Estimated by a model fitted to DFT

Formula	Symmetry	System	Theory	Result
ZB GaAs	-	Mg_Ga-Ta_Ga pair	ML-estimated HSE06	complex binding energy, Mg_Ga(-1) + Ta_Ga(+1) → Mg_Ga–Ta_Ga(0) 0.33 eV
monoclinic HfO2	-	Cu on Hf's site next to Mg on Hf's site	ML-predicted HSE06	binding energy (attraction positive) for Cu_Hf(0) + Mg_Hf(0) → Cu_Hf–Mg_Hf(0) 1.1 eV
hexagonal La2O3	P-3m1	interstitial N next to interstitial Ni	surrogate HSE06	E_B (neutral) 1.03 eV
α-quartz SiO2	-	interstitial Si in the first coordination shell of substitutional Zn on the Si site	surrogate HSE06	association energy for Zn_Si(-2) + Si_i(+2) → Zn_Si–Si_i(0) 4.56 eV
zinc-blende GaP	-	In on Ga's site next to interstitial F	surrogate HSE06	reaction energy gain for In_Ga(0) + F_i(+1) → In_Ga–F_i(+1) -0.03 eV
ceria (CeO2)	-	missing Ce atom beside Be substituting for Ce	ML-predicted HSE06	complex binding energy for total charge -6 -0.32 eV
β-Ga2O3	-	P_Ga-Zr_Ga pair	ML-estimated HSE06	binding energy in the neutral charge state 0.4 eV
wurtzite ZnO	-	P at a site normally held by Zn with substitutional Zr on the Zn site as its nearest neighbour	surrogate HSE06	binding energy (positive if they attract) (between neutral defects) -0.57 eV
β-Si3N4	-	I_N substitutional defect and one Ta atom in place of a host Si atom on neighbouring sites	ML-predicted HSE06	binding energy (positive if they attract) (between neutral defects) 1.49 eV
diamond	-	nearest-neighbour configuration of interstitial Li and B occupying one C site	estimated HSE06	binding energy at E_F = the valence band's top 1.53 eV
4H-SiC	-	F_C substitutional defect in the first coordination shell of a single C interstitial	ML-HSE06	association energy for F_C(+1) + C_i(0) → F_C–C_i(+1) 4.32 eV
zinc-blende BAs	-	Fe at an interstitial site and one Ni atom in an interstitial position side by side	estimated HSE06	stabilization energy of the pair in Fe_i(0) + Ni_i(0) → Fe_i–Ni_i(0) 0.29 eV